ML-HSE06+SOC gives the junction between Al0.9375Ga0.0625As0.375P0.625 and InxGa1−xP (x = 0.25), coherently strained to (001)-oriented GaAs (remark: this method failed a lab check) a hole barrier from the first layer into the second of -0.33 eV. ML-r²SCAN+rVV10 with HSE06 band edges gives S on As's site in BaGe2As2 [P42mc] (in the growth that favours it most) (remark: further charges may be stable) a formation energy with Fermi level in mid gap of 1.38 eV. ML-DFT-r2SCAN gives a neutral Ni vacancy in Ti2Ni3O3 [P63/mmc] (Ni-rich) a formation energy of 0.05 eV. ML-r²SCAN+rVV10 predicts that Ac3AgS2 [P4/nmm] has an estimated band gap of 0.00 eV. ML-r²SCAN+rVV10 predicts that non-crystalline (TeO2)0.506(PbO)0.318(Al2O3)0.106(Bi2O3)0.071 (remark: a learned potential made the glass) has a formation energy of -1.54 eV/atom. ML-r²SCAN+rVV10 gives La5Co4BiTe11 [C2/m] an estimated band gap of 0.12 eV. ML-r²SCAN+rVV10 gives C12H18BaN8O10 [C2] a hole mass of 11.6 m_e. ML-r²SCAN+rVV10 with HSE06 band edges gives P213 ZrOS(110) on R-3m Ba3Nb2O8(01-12) a valence offset (film less substrate) of 1.75 eV. ML-r²SCAN+rVV10 predicts that the (105) surface of La2VSn2 [I-42d] has a surface energy of 1.15 J/m2. ML-r²SCAN+rVV10 gives MAX-phase Ti2AlN(0001)/rhombohedral Sb(0001), fit 2 (remark: this method failed a lab check) a work of separation of 2.16 J/m². ML-DFT-r2SCAN predicts that C2H2AgN3 [P-1] has a static dielectric constant of 5.48. ML-DFT-r2SCAN predicts that the (151) surface of Sc2Ni2In [Cmmm] has a work function of 3.73 eV.